Machine-learning estimates, not calculations

hafnium dioxide in Pca2$_{1}$, $\mathrm{Ta_{Hf}}$–$\mathrm{Ti_{Hf}}$ center
functional: estimated HSE
remark: shallow levels aren't counted
(-/2-) defect level above the top of the valence band: 5.21 eV

silicon, $\mathrm{Sb_{Si}}$–$\mathrm{Se_{Si}}$ center
functional: ML-estimated HSE
remark: shallow levels aren't counted
(2+/+) defect level above the top of the valence band: 0.02 eV

gallium(III) nitride, $\mathrm{F_{i}}$–$\mathrm{Ni_{i}}$ center
functional: ML-HSE
remark: shallow levels aren't counted
acceptor ionization energy (0/-): 2.36 eV

α-quartz SiO2 in P3221, Be on Si's site next to Be on Si's site
functional: ML-estimated HSE
remark: shallow levels aren't counted
(2-/3-) defect level above the top of the valence band: 4.67 eV

4H-silicon carbide in P6$_{3}$mc, $\mathrm{Be_{C}}$–$\mathrm{Co_{i}}$ center
functional: ML-predicted HSE
remark: shallow levels aren't counted
acceptor ionization energy (0/-): 1.83 eV

beta-gallia in C2/m, $\mathrm{F_{O}}$–$\mathrm{W_{Ga}}$ center
functional: surrogate HSE
remark: shallow levels aren't counted
(3+/2+) defect level above the top of the valence band: 2.01 eV

β-silicon nitride, $\mathrm{O_{N}}$–$\mathrm{S_{N}}$ center
functional: ML-HSE
remark: shallow levels aren't counted
(2+/0) defect level above the top of the valence band: 3.06 eV

alpha-aluminium oxide in R$\bar{3}$c, $\mathrm{Li_{Al}}$–$\mathrm{Ti_{Al}}$ center
functional: estimated HSE
remark: shallow levels aren't counted
(-/2-) defect level above the top of the valence band: 5.17 eV

wurtzite AlN in P63mc, Ga on Al's site next to interstitial Be
functional: ML-HSE
remark: shallow levels aren't counted
(2+/0) defect level above the top of the valence band: 3.79 eV

monoclinic zirconium oxide, $\mathrm{Cl_{O}}$–$\mathrm{K_{Zr}}$ center
functional: estimated HSE
remark: shallow levels aren't counted
(0/2-) defect level above the top of the valence band: 1.69 eV

indium(III) phosphide, $\mathrm{La_{In}}$–$\mathrm{Si_{P}}$ center
functional: surrogate HSE
remark: shallow levels aren't counted
(+/0) defect level above the top of the valence band: 0.03 eV

tetragonal germanium oxide, $\mathrm{Ag_{Ge}}$–$\mathrm{Ga_{Ge}}$ center
functional: ML-predicted HSE
remark: shallow levels aren't counted
(-/2-) defect level above the top of the valence band: 1.36 eV

CuAu-type In$_{0.5}$Ga$_{0.5}$As, $\mathrm{Mg_{In}}$–$\mathrm{Si_{As}}$ center, an ordered alloy
functional: estimated HSE
remark: shallow levels aren't counted
(-/2-) defect level above the top of the valence band: 0.39 eV

InGaZnO4 in P2/m, Y on Zn's site next to interstitial vanadium (V, which isn't a vacancy), an ordered alloy
functional: ML-predicted HSE
remark: shallow levels aren't counted
(2+/+) defect level above the top of the valence band: 2.44 eV

gallium(III) arsenide, $\mathrm{C_{As}}$–$\mathrm{Mn_{Ga}}$ center
functional: ML-HSE
remark: shallow levels aren't counted
acceptor ionization energy (0/-): 0.42 eV